Estimated by a model fitted to DFT

We ran estimated r²SCAN+rVV10 on the Ti2O3 (01-12)/MoP (0001) interface and found that its separation work is 3.23 J/m2.